* a-Si0.52Ta0.42Sr0.06Ox: ML-DFT-r2SCAN (remark: a learned potential made the glass) static relative permittivity 8.7
* a-HfTiSiOx (Hf:Ti:Si = 74:17:9): ML-DFT-r2SCAN (remark: a learned potential made the glass) static relative permittivity 18.5
* a-LaHfOx (La:Hf = 94:6): ML-DFT-r2SCAN (remark: a learned potential made the glass) static relative permittivity 26.6
* a-Ti0.68Hf0.23Ta0.09Ox: ML-DFT-r2SCAN (remark: a learned potential made the glass) static relative permittivity 26.3
* a-As–Sb (54 at.% As and 46 at.% Sb): ML-DFT-r2SCAN (remark: a learned potential made the glass) static relative permittivity 31.1
* a-In0.38W0.37Ga0.13Zn0.12Ox: ML-DFT-r2SCAN (remark: a learned potential made the glass) static relative permittivity 12.9
* a-Ta0.46Ti0.43Zr0.11Ox: ML-DFT-r2SCAN (remark: a learned potential made the glass) static relative permittivity 23.4
* a-In–Ge–Sb–Se (11 at.% In, 19 at.% Ge, 10 at.% Sb and 60 at.% Se): ML-DFT-r2SCAN (remark: a learned potential made the glass) static relative permittivity 16.9